Surrogate-model predictions

{"formula": "β-Si3N4", "case": "Sr occupying one Si site adjacent to a single S atom replacing N", "xc": "ML-HSE06", "remark": "shallow levels aren't counted", "location of ε(0/-1) above the valence band edge [eV]": 1.73}